Within ML-r²SCAN, IrW on amorphous Al2O3 (remark: a learned potential made the glass; this method failed a lab check) is found to have an effective work function of 4.47 eV.